Output of a DFT surrogate for possibly hypothetical materials (not calculations)

When MnFe4Al [Pmma] is calculated with ML-r²SCAN (remark: probably metallic, and in good metals electrons carry most of the heat), the minimum lattice thermal conductivity is 1.3 W/(m K).
We ran ML-r²SCAN on Al2MoCo [Fm-3m, cubic] (remark: probably metallic, and in good metals electrons carry most of the heat) and found that its minimum lattice thermal conductivity is 1.4 W/(m K).
We ran ML-r2SCAN+U on Cu4NiN4O15 [P-1] and found that its minimum lattice thermal conductivity is 1.1 W/(m K).
When Sc8Ag2Sn [R-3m, rhombohedral] is calculated with ML-r²SCAN (remark: probably metallic, and in good metals electrons carry most of the heat), the minimum lattice thermal conductivity is 0.72 W/(m K).
When RbIrIO6 [P312, trigonal] is calculated with ML-r²SCAN, the minimum lattice thermal conductivity is 0.68 W/(m K).
We ran ML-r2SCAN+rVV10 on NiTiN4 [C2/m, monoclinic] (remark: probably metallic, and in good metals electrons carry most of the heat) and found that its minimum lattice thermal conductivity is 1.7 W/(m K).
We ran ML-r²SCAN on ScHfZr2P4 [P2/m, monoclinic] (remark: probably metallic, and in good metals electrons carry most of the heat) and found that its minimum lattice thermal conductivity is 1.1 W/(m K).
We ran ML-r2SCAN+U on SrFe2Ta2(PO4)6 [R3, rhombohedral] and found that its minimum lattice thermal conductivity is 1.3 W/(m K).
When LaMg2Al9Cu2Ir2 [P3m1] is calculated with ML-r²SCAN (remark: probably metallic, and in good metals electrons carry most of the heat), the minimum lattice thermal conductivity is 1.0 W/(m K).
We ran ML-r2SCAN+rVV10 on LaRhSb [P4/nmm, tetragonal] (remark: probably metallic, and in good metals electrons carry most of the heat) and found that its minimum lattice thermal conductivity is 0.51 W/(m K).
When Ti2BiSb [Cmmm, orthorhombic] is calculated with ML-r2SCAN+rVV10 (remark: probably metallic, and in good metals electrons carry most of the heat), the minimum lattice thermal conductivity is 0.63 W/(m K).
We ran ML-r²SCAN on Na3Eu3MnAs6 [P63/mmc] (remark: probably metallic, and in good metals electrons carry most of the heat) and found that its minimum lattice thermal conductivity is 0.50 W/(m K).
We ran ML-r2SCAN+rVV10 on Ca3Sc24SnSe32 [P-6m2, hexagonal] (remark: probably metallic, and in good metals electrons carry most of the heat) and found that its minimum lattice thermal conductivity is 0.76 W/(m K).
When La2NiGa10 [I4/mmm] is calculated with ML-r²SCAN (remark: probably metallic, and in good metals electrons carry most of the heat), the minimum lattice thermal conductivity is 0.73 W/(m K).
When Ba9Ra3Zr6O4 [I4/mmm, tetragonal] is calculated with ML-r2SCAN+rVV10 (remark: probably metallic, and in good metals electrons carry most of the heat), the minimum lattice thermal conductivity is 0.32 W/(m K).
We ran ML-r²SCAN on La2PtCu [P21/m, monoclinic] (remark: probably metallic, and in good metals electrons carry most of the heat) and found that its minimum lattice thermal conductivity is 0.36 W/(m K).